| Formula | Symmetry | Case | Theory | Result |
|---|---|---|---|---|
| Sc4S3 | R-3m | (0001) surface | ML-RPBE | adsorption energy of OH calculated with the RPBE functional -2.62 eV |
| Cs2InCl5(100) | P4/mmm | - | an ML model of the study of adsorption in HSE06 (starting from r²SCAN's structures) | E_ad of Cl using HSE06 1.22 eV |
| Y2Pd3Al3(116) | Immm | - | ML-BEEF-vdW, on RPBE's structures | adsorption energy ΔE_S calculated with the BEEF-vdW functional -2.64 eV |
| SiAl8(001) | I4/mmm | - | ML-RPBE | adsorption energy of OH calculated with the RPBE functional -0.52 eV |
| Al10Tc3Ag2(10-1) | P1 | - | ML-r²SCAN | r2SCAN-calculated adsorption energy E_ads for H2O -0.67 eV |
| OW(111) | Cmmm | - | ML-RPBE | E_ads(N) from RPBE -1.14 eV |
| Hf2Mn3Si4(100) | P21/c | - | ML-r²SCAN | adsorption energy E_ads of F at the r2SCAN level -1.89 eV |
| C10H17(11-1) | P-1 | - | ML-RPBE | E_ads(H) from RPBE 0.82 eV |
| Mg4TeSe3(11-20) | R3m | - | ML-RPBE | adsorption energy of CO calculated with the RPBE functional -0.36 eV |
| MgZr10Fe4 | P-31m | (0001) surface | ML-r²SCAN | adsorption energy E_ads of H at the r2SCAN level -1.07 eV |
| Y2PdPt2(201) | P4/mbm | - | ML-r²SCAN | adsorption energy E_ads of F at the r2SCAN level -2.37 eV |
| MgFeO3(121) | Pnma | - | ML-r²SCAN | adsorption energy E_ads of H at the r2SCAN level -2.08 eV |
| Hf2CP | R-3m | (10-17) surface | ML-BEEF-vdW, on RPBE's structures | BEEF-vdW-computed energy of adsorption for OH -1.44 eV |
| AlRh2S4(100) | C2/m | - | an ML model of the study of adsorption in HSE06 (starting from r²SCAN's structures) | HSE06 adsorption energy of OH -0.17 eV |
| BiMnO4(110) | I41md | - | ML-RPBE | E_ads(Cl) from RPBE 0.54 eV |
| L21 GdCu2In(110) | - | - | ML-r²SCAN | r2SCAN-calculated adsorption energy E_ads for H2O -0.88 eV |
| RhMnSb | F-43m | (111) surface | ML-r²SCAN | adsorption energy E_ads of O at the r2SCAN level 0.11 eV |
| LaY3O6(210) | C2 | - | ML-RPBE | adsorption energy of OH calculated with the RPBE functional 0.60 eV |
| ZrSi | Pnma | (210) surface | an ML model of the study of adsorption in HSE06 (starting from r²SCAN's structures) | HSE06 adsorption energy of CO -1.11 eV |
| TiIn | P4/nmm | (114) surface | ML-r²SCAN | r2SCAN-calculated adsorption energy E_ads for CO -2.45 eV |
| Tl2Au2ZrTe4(010) | C222 | - | an ML model of the study of adsorption in HSE06+D4 (starting from r²SCAN's structures) | hydrogen adsorption energy E_ads at the HSE06-D4 level 0.99 eV |
| Rh6Fe7(0001) | R-3m | - | ML-RPBE | E_ads(O) from RPBE 0.05 eV |
| Sr4Ca3Cu2Pt2(001) | I4/mmm | - | ML-RPBE | adsorption energy of CO calculated with the RPBE functional -0.96 eV |
| Fe3Ge2O8(221) | Cmce | - | an ML model of the study of adsorption in HSE06+D4 (starting from r²SCAN's structures) | oxygen adsorption energy E_ads at the HSE06-D4 level 2.06 eV |
| Zr4AuC2Sb(10-10) | P-6m2 | - | ML-RPBE | E_ads(H) from RPBE -0.51 eV |
| Ga2SnS | I-42d | (110) surface | ML-RPBE | E_ads(H) from RPBE 0.19 eV |
| TiFe5(0001) | P-3m1 | - | ML-r²SCAN | adsorption energy E_ads of H at the r2SCAN level -0.69 eV |
| Ir3As4 | C2/m | (001) surface | ML-r²SCAN | r2SCAN-calculated adsorption energy E_ads for CO -1.50 eV |
| Ir3Te | Pm-3m | (310) surface | ML-r²SCAN | adsorption energy E_ads of S at the r2SCAN level -1.61 eV |
| NbPdB(010) | Cmcm | - | ML-RPBE | E_ads(H) from RPBE -0.28 eV |
| Nd11Sn4P9(001) | Cmmm | - | an ML model of the study of adsorption in HSE06+D4 (starting from r²SCAN's structures) | oxygen adsorption energy E_ads at the HSE06-D4 level -0.81 eV |
| InTlAs2(112) | P-4m2 | - | ML-RPBE | E_ads(C) from RPBE 4.23 eV |